Estimates, from a fitted model

# ML-estimated shear modulus [gigapascals]
Ga2Nb2O13PTa: 55
SZn2: 28.1
LaNi8Pr3Si8: 66
Zr3AlCO: 100
MgSb (Pbca, #61): 23.6
Al2GeO4: 51
GeNiV4: 91
SrRbCl3: 10.5
CuGdOS: 46.8
ZrOsO: 122
La3TmSe3O3: 38.0
BCuHgSe3 (F-43m, #216): 24.8
Ho2S2.8Se0.2: 37.0
AlKSe2: 10.4
Ca2GeO6Ti (Fm-3m, #225): 107
O13Sm2W5: 75
AsErMgO: 54
Fe2O7Sm2Sr: 74
Au2La2Pt: 23.3
GaOPt: 64
AlPd3 (P63/mmc, #194): 60
ZrTl2Au3: 20.9
Cr2Ga0.02Al0.98C: 107
Ta0.99Hf0.01C0.99: 220
CoS3Yb (Pnma, #62): 40.6
Ti0.85Ge0.15O2: 84
ZrO0.748N0.187: 109
Co6Sn5: 69
Ba2Sn: 10.8
W2H6Pd2O13: 21.9
SrCo1.56Ni0.44As2 (I4/mmm, #139): 35.8